Approximate values from a learned model (not first-principles results)

ML-DFT-r2SCAN run on tetragonal TaTi₃B₃N₇ in P4/mmm, #123 finished: mean linear CTE at 300 K = 6 ×10⁻⁶ K⁻¹